| Formula | Space group | System | Method | Remark | Result |
|---|---|---|---|---|---|
| Ni0.68B0.32 glass (mass density 2.236 g cm⁻³) | - | - | ML-r2SCAN+rVV10 | a learned potential made the glass | elastic modulus (E) 180 GPa |
| Mg2CdZnSi3As6S | P1 | neutral As vacancy, As-rich | ML-r2SCAN meta-GGA | - | E_f 2.90 eV |
| intermetallic PdW | Imma | (301) slab | ML-r2SCAN meta-GGA | - | work function Φ 4.76 eV |
| Al6Rb8HSi6O26Br | P1 | - | ML-HSE06 hybrid DFT | - | estimated band-gap energy 4.87 eV |
| LaB2C | Pmma | (110) slab | ML-r2SCAN meta-GGA | - | work function Φ 2.56 eV |
| amorphous La0.4Y0.38Si0.22O1.61 | - | - | an ML model of a learned potential | - | mass density ρ_m 5.15 g/cm^3 |
| Fm-3m KF(100) on Pnma NaMgF3(001) | - | - | ML-r2SCAN+rVV10 with HSE06 band edges | - | valence band discontinuity ΔE_v (positive if higher in KF) 0.62 eV |
| Fm-3m KCl(100) on Pm-3m BaSnO3(110) | - | - | ML-r2SCAN+rVV10 | this method failed a lab check | interfacial work of separation 0.48 J m-2 |
| potassium indium cobalt chloride (KInCoCl6) | P21/c | - | ML-r2SCAN+U+rVV10 | without LO-TO splitting | maximum zone-center phonon frequency (no LO-TO splitting) 316 cm^-1 |
| P63/mmc AuSn(10-10)/Fm-3m MgO(100) stack, fit 2 | - | - | ML-r2SCAN+rVV10 with HSE06 band edges | this method failed a lab check | electron barrier height 3.94 eV |
| Sc2Rb2As2O | C2/m | - | ML-r2SCAN+rVV10 | - | electron effective mass m* 0.69 m_0 |
| TeSe2 | R-3m | (0001) slab | ML-r2SCAN+rVV10 | - | surface energy per unit area 0.14 J m-2 |
| yttrium cobalt boride (YCo4B) | P6/mmm | - | ML-r2SCAN meta-GGA | - | bulk resistivity at room temperature 32.8 μΩ cm |
| V3FePd12 | P4/mmm | (211) surface | ML-BEEF-vdW, on RPBE's structures | - | CH3 adsorption energy (BEEF-vdW) 0.54 eV |
| Ga2ZnGeAs2P2 | C2 | - | ML-r2SCAN meta-GGA | - | r2SCAN electronic dielectric constant 11.1 |
| amorphous Ga0.7Zr0.3O1.65 on monolayer MoS2 | - | - | ML-r2SCAN with hybrid band edges | a learned potential made the glass; this method failed a lab check | conduction band offset (CBO, barrier for electrons) 0.97 eV |
| Sn2AgZn2Na6PS12 | Pmn21 | vanadium atom occupying a tin lattice site | ML-HSE06 hybrid DFT | further charges may be stable | (0/-) thermodynamic transition level above the valence band edge 1.39 eV |
| interface of InPSb (62.5% Sb) with InAlSb (25% In), pseudomorphic on In0.5Al0.5Sb(001) | - | - | ML-HSE06 + SOC | this method failed a lab check | conduction band discontinuity ΔE_c (positive if higher in In0.25Al0.75Sb) 1.03 eV |
| potassium beryllium arsenide (K4BeAs2) | R-3m | - | ML-r2SCAN+rVV10 | - | direction-averaged phonon thermal conductivity of the isotopically pure crystal at 300 K from the Boltzmann transport equation with r2SCAN 1.46 W/m-K |
| Ag3Sn/ZnO(000-1) Schottky contact | - | - | ML-r2SCAN meta-GGA | - | interfacial energy 0.88 J m-2 |
| cesium scandium chloride (CsScCl4) | C2/c | (10-1) slab, from the bulk band edges | ML-HSE06 hybrid DFT | - | ionization potential (IP) 8.11 eV |
| 4H-type SiC(11−20) with a Cr(110) overlayer | - | - | ML-r2SCAN+rVV10 with HSE06 band edges | - | electron barrier height 1.35 eV |
| amorphous La62Ni20Si18 oxide | - | - | ML-r2SCAN+rVV10 | a learned potential made the glass | material density 5.69 g/cm^3 |
| calcium yttrium sulfide (CaY2S4) | P3m1 | - | ML-r2SCAN meta-GGA | without LO-TO splitting | maximum zone-center phonon frequency (no LO-TO splitting) 331 cm^-1 |